Estimated by a model fitted to DFT

Compound & Functional & Remark & W_sep [J m⁻²] \\
\hline
hexagonal Pm(0001) grown on rhombohedral RbLaS2(0001) & ML-r2SCAN+rVV10 & this method failed a lab check: work of separation & 0.27 \\
Fd-3m NdPt2(110) on Pm-3m ZrRu(100) & ML-r2SCAN+rVV10 & - & 4.07 \\
hexagonal NbN(10-10) grown on tetragonal Pd4S(001) & ML-r2SCAN+rVV10 & - & 1.97 \\
NaCl-type InTe(110) grown on rhombohedral perovskite LaCuO3(11-20) & ML-r2SCAN+rVV10 & - & 1.37 \\
P-3m1 CaMg2N2(0001) on F-43m BeSe(111)A & ML-r2SCAN+rVV10 & - & 2.12 \\
fcc Cu(100) grown on tetragonal Pd4Se(100) & ML-r2SCAN+rVV10 & - & 3.59 \\
cubic NiAl(110) grown on cubic AgBr(110) & ML-r2SCAN+rVV10 & this method failed a lab check: work of separation & 1.25 \\
body-centered cubic W(100) grown on face-centered cubic Au(100) & ML-r2SCAN+rVV10 & - & 3.96 \\
cubic Cu3Au(100) grown on tetragonal Sr3Ti2O7(001) & ML-r2SCAN+rVV10 & this method failed a lab check: work of separation & 1.1 \\
cubic NbC(100) grown on rhombohedral NaYS2(10-11) & ML-r2SCAN+rVV10 & this method failed a lab check: work of separation & 0.47 \\
Pm-3m ScPd3(100) on I-4 ZnIn2Se4(001) & ML-r2SCAN+rVV10 & this method failed a lab check: work of separation & 2.14 \\
cubic InAs(100) grown on tetragonal TlInSe2(211) & ML-r2SCAN+rVV10 & - & 0.65 \\
K(110) coating on X2 oxyorthosilicate-type Y2SiO5(001) & ML-r2SCAN+rVV10 & this method failed a lab check: a work of adhesion's change between two substrates & 0.65 \\
hexagonal Cr2AlC(0001) grown on rhombohedral ZnPtF6(01-12) & ML-r2SCAN+rVV10 & this method failed a lab check: work of separation & 3.56 \\
cubic SrTiO3(100) grown on tetragonal AlGaAs2(112) [zincblende (110)] & ML-r2SCAN+rVV10 & - & 0.91 \\
orthorhombic Si2N2O(110) grown on orthorhombic MgTi2O5(001) & ML-r2SCAN+rVV10 & - & 2 \\